# Output of a DFT surrogate for possibly hypothetical materials (not first-principles results)

ML-r2SCAN meta-GGA gives trigonal Ba$_{6}$N$_{3}$Cl$_{2}$F [P$\bar{3}$m1] a density of 5.05 g/cm3. ML-r2SCAN with spin–orbit coupling gives monoclinic ordered Cs$_{0.5}$Li$_{0.5}$BSe$_{2}$ [P2/c] a conduction-band spin-splitting constant α of 0.0000 eV Å.